According to ML-r²SCAN, V₅Si₃ in contact with GaAs(001) has a specific interface energy γi of 1.49 J/m².

At the ML-r²SCAN level, RhBi in contact with β-Ga₂O₃(100) shows a specific interface energy γi of 1.12 J/m².

At the ML-r²SCAN level, Hf₅Si₃ in contact with AlSb(110) shows a specific interface energy γi of 1.03 J/m².

According to ML-r²SCAN, Zr₂Ga in contact with Si(111), with segregated C has a specific interface energy γi of -0.13 J/m².

At the ML-r²SCAN level, ScIr₂ in contact with ZnSe(110) shows a specific interface energy γi of 0.23 J/m².

At the ML-r²SCAN level, MoPt₂Si₃ in contact with O-terminated diamond(111) shows a specific interface energy γi of -5.06 J/m².

At the ML-r²SCAN level, Zr₂Ga in contact with O-terminated diamond(111) shows a specific interface energy γi of -6.33 J/m².

According to ML-r²SCAN, ScNiSi on AlN(10-10) has a specific interface energy γi of 1.83 J/m².

At the ML-r²SCAN level, TiPdGe in contact with AlGaN₂(0001̄) shows a specific interface energy γi of 0.01 J/m².

According to ML-r²SCAN, Sm on AlGaN2(000-1) has a specific interface energy γi of -1.36 J/m².

At the ML-r²SCAN level, VH₂ in contact with Si(001), with segregated Au shows a specific interface energy γi of 1.08 J/m².

At the ML-r²SCAN level, Zr3Au on GaSb(001) shows a specific interface energy γi of -0.11 J/m².

At the ML-r²SCAN level, RhSi on CdZnTe2(001) shows a specific interface energy γi of 1.30 J/m².

At the ML-r²SCAN level, Hf4CuSi4 on Si(001), with segregated Mg shows a specific interface energy γi of 1.17 J/m².

At the ML-r²SCAN level, MoPt₂Si₃ in contact with Si(001) shows a specific interface energy γi of 0.76 J/m².

According to ML-r²SCAN, Hf₂Si in contact with InGaP₂(001) has a specific interface energy γi of 0.15 J/m².